Surrogate-model predictions

- Ba4MoO2 (R-3c): ML-r2SCAN+rVV10 plasma frequency 1.62 eV
- Ni2In2Sn (P3m1): ML-DFT (r2SCAN) plasma frequency 5.30 eV
- Ta6Cu3RuRh8 (R-3m): ML-DFT (r2SCAN) plasma frequency 2.99 eV
- tantalum manganese iron carbide TaMnFe2C (P4/mmm, no. 123): ML-DFT (r2SCAN) plasma frequency 2.82 eV
- DyRh4P2 (P42/mnm): ML-DFT (r2SCAN) plasma frequency 3.39 eV
- barium titanium silicide BaTi4Si2 (I4/mcm, no. 140): ML-DFT (r2SCAN) plasma frequency 2.10 eV
- Y15Ga3Co5Pd6Pt (I4/mmm, no. 139): ML-DFT (r2SCAN) plasma frequency 2.84 eV
- ZrAl13Cu2Ni13Ge4 (P21/m, no. 11): ML-DFT (r2SCAN) plasma frequency 3.63 eV